According to ML-r2SCAN+rVV10, CsRbHf4Zr4N10 (space group Pmma) has a G-modulus of 103 GPa.
At the ML-DFT-r2SCAN level, La2C (space group P-3m1) (remark: without LO-TO splitting) shows a highest-frequency Γ mode without LO–TO splitting of 325 cm-1.
At the ML-r2SCAN+rVV10 level, Cu3Au(111) on Sr-ended SrSnO3(010) (orthorhombic perovskite structure) (remark: this method failed a lab check) shows a reversible work per unit area to separate the interface into two free surfaces of 0.8 J m-2.
According to ML-DFT-r2SCAN, MgTiIn6Sn12Bi12(201) surface (space group P4/mmm) has a γ_surf of 0.3 J m-2.
According to ML-DFT-HSE06, the (001) surface of AgZn2InSe4 (space group I-42m) (from the bulk band edges) has a VBM depth below vacuum of 5.8 eV.
According to ML-r2SCAN and r2SCAN+rVV10, Rb2NaYCl6 (space group P2_1/c) has a total (electronic + ionic) dielectric constant of 7.
At the ML-DFT-r2SCAN level, the neutral Y vacancy in YPdTl2 (space group P-3) (Y-rich growth conditions) shows a ΔEf of 2.2 eV.
At the ML-r2SCAN+rVV10 level, Fm-3m LaTe(100) on R-3m Ba3V2O8(01-12) (remark: this method failed a lab check) shows a work per unit area to separate the interface into two free surfaces of 0.7 J m-2.
At the ML-DFT-r2SCAN level, CaSc6Ag5SnAu8 (space group Immm) shows a G-modulus of 31 GPa.
At the ML-r2SCAN+U level, Tl2NiSiO4 (space group Cmc2_1) shows an effective mass of a hole (m*h) of 2.1 m0.
At the ML-DFT-r2SCAN level, Pa4Al4Si4V11 (space group Amm2) shows a bulk elastic modulus of 122 GPa.
At the ML-r2SCAN+rVV10 with HSE06 band edges level, 1L-BiOCl in contact with Tl(0001) (remark: this method failed a lab check) shows an electron Schottky barrier of -0.4 eV.
At the ML-r2SCAN+rVV10 level, Ca4BiTe2Cl (space group I4/mmm) shows an estimated band gap of 1.2 eV.
At the ML-DFT-r2SCAN level, amorphous Mg61Si34Ta5 oxynitride with 35% N (remark: a learned potential made the glass) shows a ΔE_form of -2.2 eV per atom.
According to ML-r2SCAN+rVV10 with HSE06 band edges, monoclinic HfSe3(001) on a zircon-type CaCrO4(101) substrate has an Ev(HfSe3) - Ev(CaCrO4) of 1.0 eV.
At the ML-r2SCAN+rVV10 with HSE06 band edges level, P4mm PbTiO3(100) on R-3 Ba2BiSbO6(11-20) shows an Ev(PbTiO3) - Ev(Ba2BiSbO6) of -0.6 eV.
At the ML-r2SCAN and HSE06 level, Ba2Sr4Li3Ga3O12 (space group P2_1) shows an optical dielectric constant of 3.3.
According to ML-r2SCAN+rVV10, the cubic Ir(100)/tetragonal ZnF2(101) interface (remark: this method failed a lab check) has a work per unit area to separate the interface into two free surfaces of 1.1 J m-2.
At the ML-DFT-r2SCAN level, a Be4B/Si(001) Schottky junction, with segregated Ga shows an energy per unit interface area of 1.3 J m-2.
At the ML-r2SCAN with HSE06 band edges level, a ScPd/CdZnTe2(001) Schottky junction (remark: this method failed a lab check) shows an electron Schottky barrier of 0.5 eV.
At the ML-DFT-r2SCAN level, a TiB2/InAs(001) Schottky junction shows an energy per unit interface area of 2.2 J m-2.
According to ML-DFT-r2SCAN, Y2TiAlN (space group Fmmm) has a bulk elastic modulus of 99 GPa.
According to ML-r2SCAN+rVV10, the Os(0001)/graphite-structured C(0001) interface (remark: this method failed a lab check) has a reversible work per unit area to separate the interface into two free surfaces of 0.6 J m-2.
According to ML-DFT-r2SCAN, MgZn2Ga (space group P4/mmm) has a G-modulus of 21 GPa.
At the ML-r2SCAN+rVV10 level, C12H20Ca2CuN6O22 (space group P-1) shows an effective mass of a hole (m*h) of 27 m0.
At the ML-r2SCAN+rVV10 with HSE06 band edges level, a hexagonal HfB2(10-11)/orthorhombic Au2O3(110) stack (remark: this method failed a lab check) shows an electron Schottky barrier of 1.3 eV.
At the ML model of a learned potential level, Si0.66La0.21Y0.13O1.423N0.271 glass shows a mass density of 3.8 g/cm3.
According to ML-r2SCAN with HSE06 band edges, an YAs/SiGe(001) Schottky junction (remark: this method failed a lab check) has an electron Schottky barrier of 0.5 eV.
At the ML-r2SCAN+rVV10 level, Cs2LiGdCl6 (space group Fm-3m) shows a conduction-band effective mass of 20 m0.
According to ML-r2SCAN+rVV10, a pair of S_Se and Se_S antisite defects in YSeS (space group Immm) (charge: 0) has a ΔE for site exchange of a nearby atom pair of 0.3 eV.
At the ML-DFT-r2SCAN level, SrMn2Ga4S10Br2 (space group Cmcm) shows a bulk elastic modulus of 35 GPa.
At the ML-r2SCAN+rVV10 level, the cubic GaN(110)/monoclinic ZnSiO3(100) interface (remark: this method failed a lab check) shows a work per unit area to separate the interface into two free surfaces of 1.8 J m-2.